Surrogate-model predictions

Compound; Symmetry; System; Functional; Remark; Result
cubic In2O3; -; Li on In's site next to interstitial Li; ML-HSE06; -; binding energy for Li_In(0) + Li_i(+1) → Li_In–Li_i(+1) 0.72 eV
monoclinic HfO2; P21/c; Al atom occupying a Hf site paired with a Na interstitial; ML-HSE06; -; pair binding energy for a Fermi level at the conduction band's bottom 0.71 eV
monoclinic ZrO2; P21/c; 1NN complex of Ba at a site normally held by Zr with one Ta atom in place of a host Zr atom; ML-HSE06; -; binding energy (positive if they attract) (Fermi level at the host's own trapped hole's level) -0.1 eV
2H-WS2; P63/mmc; substitutional C on the S sublattice paired with Ge replacing a W atom; surrogate HSE06; -; energy gain upon C_S(0) + Ge_W(-1) → C_S–Ge_W(-1) 0.4 eV
cubic BN; -; Ba on B's site next to Sn on B's site; ML-HSE06; shallow levels aren't counted; thermodynamic +2/+1 level above the valence band 0.92 eV
4H-SiC; P63mc; Be on C's site next to interstitial Cu; ML-HSE06; shallow levels aren't counted; 0/-1 level, VBM-referenced 1.09 eV
C; Fd-3m; O_C-F_i complex; surrogate HSE06; -; binding energy for E_F pinned at mid-gap 3.18 eV
wurtzite GaN; -; hafnium replacing a gallium atom beside a bromine atom occupying a nitrogen site; ML-predicted HSE06; -; Fermi-level-dependent binding energy at the valence band's top -1.09 eV
zinc-blende InP; F-43m; Al on the In site paired with a H interstitial; estimated HSE06; -; association energy for Al_In(0) + H_i(-1) → Al_In–H_i(-1) 0.21 eV
wurtzite ZnO; P63mc; single C interstitial as a nearest neighbour of substitutional Mg on the Zn site; estimated HSE06; -; binding energy for E_F pinned at the conduction band's bottom 0.11 eV
α-quartz SiO2; -; first-neighbour pair formed by interstitial F and an empty Si lattice site; ML-predicted HSE06; -; binding energy (positive if they attract) (v_Si(0) + F_i(0) → v_Si–F_i(0)) 2.23 eV
zinc-blende ZnS; -; Cl on the S site beside B substituting for Zn; ML-estimated HSE06; shallow levels aren't counted; position of the +2/0 level above the VBM 2.41 eV
ZrSiO4; I41/amd; Ge_Zr-Ti_Si complex; surrogate HSE06; shallow levels aren't counted; (-2/-3) level measured from the valence band maximum 5.65 eV
α-Al2O3; -; P in place of one Al atom paired with the O vacancy; ML-estimated HSE06; -; binding energy with pair and constituents neutral 1.51 eV
hafnon (HfSiO4); -; vacant Si site paired with the Al_Hf substitutional defect at nearest-neighbour distance; ML-predicted HSE06; shallow levels aren't counted; transition level above valence band (0/-1) 1.31 eV
HfZrO4; Pc; Mn_Hf-V_Zr complex, an ordered alloy; surrogate HSE06; -; neutral-state association energy 0.59 eV
β-Si3N4; -; first-neighbour pair formed by the H_i defect and Mn at a site normally held by Si; ML-predicted HSE06; -; binding energy of the pair in charge state +1 0.25 eV
c-Si; -; Ga in place of one Si atom next to W in place of one Si atom; surrogate HSE06; -; energy gain upon Ga_Si(-1) + W_Si(+1) → Ga_Si–W_Si(0) 0.85 eV
hexagonal GeO2; -; Br on O's site next to P on Ge's site; estimated HSE06; -; binding energy (positive if they attract) (Br_O(0) + P_Ge(+1) → Br_O–P_Ge(+1)) 0.26 eV
monoclinic Ga2O3; -; nearest-neighbour pair of one Ni atom in an interstitial position and Be at an interstitial site; surrogate HSE06; shallow levels aren't counted; +4/+3 thermodynamic level (from VBM) 1.98 eV
germanium; -; Al on Ge's site next to Zn on Ge's site; ML-predicted HSE06; -; binding energy (attraction positive) for Al_Ge(-1) + Zn_Ge(-2) → Al_Ge–Zn_Ge(-3) -0.93 eV
zinc-blende CdTe; -; Mo_Cd–V_Cd pair [-2]; ML-predicted r2SCAN; -; migration barrier 1.39 eV
cubic GaAs; -; first-neighbour pair formed by As at a site normally held by Ga and Sc at a site normally held by Ga; ML-HSE06; -; binding energy (positive if they attract) (between neutral defects) 0.12 eV
crystalline InGaZnO4, with Ga and Zn ordered in rows; -; La_In-Sr_Zn pair; estimated HSE06; shallow levels aren't counted; (+2/+1) level measured from the valence band maximum 0.03 eV